{"formula": "Sr4ZrZn3O9", "sg": "P63/m", "case": "Zn on Sr's site, in the growth that favours it most", "xc": "ML-r2SCAN with HSE06 band edges", "remark": "further charges may be stable", "defect formation energy E^f for a mid-gap Fermi level [eV]": 1.35}
{"formula": "Cr2PO4", "sg": "Fddd", "case": "at 300 K", "xc": "ML-r2SCAN+U", "phonon thermal conductivity of the isotopically pure crystal [W/mK]": 9.3}
{"formula": "RuTe2 (ruthenium ditelluride)", "sg": "Pnnm", "case": "germanium-for-tellurium substitution, in the growth that favours it most", "xc": "ML-r2SCAN with HSE06 band edges", "remark": "further charges may be stable", "defect formation energy E^f for a mid-gap Fermi level [eV]": 1.23}
{"formula": "(121) intermetallic HfWMoAl surface", "sg": "Pmmm", "xc": "ML-DFT (r2SCAN)", "surface energy per unit area [J/m^2]": 2.36}
{"formula": "(001) TaAsO5 surface", "sg": "P4/n", "xc": "ML-DFT (r2SCAN)", "valence band maximum below the vacuum level [eV]": 9.11}
{"formula": "Pm-3m BaSnO3(100)/Pmn2_1 Ag3PS4(110) heterojunction", "xc": "ML-r2SCAN+rVV10 with HSE06 band edges", "valence band step from Ag3PS4 to BaSnO3 [eV]": -1.33}
{"formula": "Cs2Gd2SeS3", "sg": "R-3m", "xc": "ML-r2SCAN+rVV10", "estimated energy gap [eV]": 2.23}
{"formula": "Fm-3m NaCl(100) on P63/mcm Ta5N6(10-10)", "xc": "ML-r2SCAN+rVV10", "remark": "this method failed a lab check", "W_sep [J/m^2]": 1.07}
{"formula": "C11H15FO3", "sg": "P-1", "xc": "ML-hybrid DFT (HSE06)", "estimated energy gap [eV]": 4.93}
{"formula": "a-Y0.89Al0.06La0.05Ox", "xc": "ML-r2SCAN+rVV10", "remark": "a learned potential made the glass", "elastic modulus (E) [GPa]": 110}
{"formula": "In0.25Al0.75P/Zn0.75Cd0.25S0.1875Se0.125Te0.6875 on In0.55Ga0.45As(110)", "xc": "ML-HSE06 + SOC", "remark": "this method failed a lab check", "conduction band step from In0.25Al0.75P to Zn0.75Cd0.25S0.1875Se0.125Te0.6875 [eV]": 0.22}
{"formula": "P4_2/mnm IrO2(100)/Fm-3m HfO2(111)", "xc": "ML-r2SCAN+rVV10 with HSE06 band edges", "remark": "this method failed a lab check", "electron barrier height [eV]": 3.07}